- Bi2AlAsSe3 (Cm): ML-r2SCAN+rVV10 (remark: without LO-TO splitting) highest zone-center phonon frequency 398 cm⁻¹
- La-Pd-In compound LaPdIn<sub>4</sub> (Cmcm): ML-DFT-r2SCAN (remark: without LO-TO splitting) highest zone-center phonon frequency 186 cm⁻¹
- barium calcium molybdenum oxide (Ba<sub>2</sub>CaMoO<sub>6</sub>) (P2<sub>1</sub>/c): ML-DFT-r2SCAN (remark: without LO-TO splitting) highest zone-center phonon frequency 795 cm⁻¹
- gallium vanadium oxide (GaVO<sub>4</sub>) (I-43d): ML-r2SCANh (remark: without LO-TO splitting) highest zone-center phonon frequency 1067 cm⁻¹
- K3Li3Sc4S9 (P21/m): ML-DFT-HSE06 (remark: without LO-TO splitting) highest zone-center phonon frequency 441 cm⁻¹
- lead manganese tin oxide (Pb<sub>2</sub>MnSnO<sub>6</sub>) (I4mm): ML-r2SCANh (remark: without LO-TO splitting) highest zone-center phonon frequency 720 cm⁻¹
- BeAl2SiN4 (I-42m): ML-r2SCANh (remark: without LO-TO splitting) highest zone-center phonon frequency 873 cm⁻¹
- Ba1 Hf1 Na1 O6 Sb1 (P4<sub>2</sub>/mmc): ML-DFT-HSE06 (remark: without LO-TO splitting) highest zone-center phonon frequency 858 cm⁻¹
- Ba1 Cd3 O12 Sc2 Ta2 (Pn-3): ML-DFT-r2SCAN (remark: without LO-TO splitting) highest zone-center phonon frequency 811 cm⁻¹
- strontium zinc antimonide (SrZn<sub>2</sub>Sb<sub>2</sub>) (P-3m1): ML-r2SCAN+rVV10 (remark: without LO-TO splitting) highest zone-center phonon frequency 174 cm⁻¹
- Mn2Si4O11 (Fdd2): ML-r2SCAN+U (remark: without LO-TO splitting) highest zone-center phonon frequency 1215 cm⁻¹
- YTa(PtO4)2 (P21212): ML-r2SCAN+U (remark: without LO-TO splitting) highest zone-center phonon frequency 803 cm⁻¹
- Ge4 O9 Ta2 (Pbam): ML-DFT-r2SCAN (remark: without LO-TO splitting) highest zone-center phonon frequency 914 cm⁻¹
- strontium cobalt niobium oxide (Sr<sub>3</sub>CoNb<sub>2</sub>O<sub>9</sub>) (P-3m1): ML-r2SCAN+U (remark: without LO-TO splitting) highest zone-center phonon frequency 851 cm⁻¹
- potassium gallium molybdenum oxide (KGaMo<sub>2</sub>O<sub>8</sub>) (C2/c): ML-r2SCANh (remark: without LO-TO splitting) highest zone-center phonon frequency 1009 cm⁻¹
- NbVS3 (P-3): ML-DFT-r2SCAN (remark: without LO-TO splitting) highest zone-center phonon frequency 394 cm⁻¹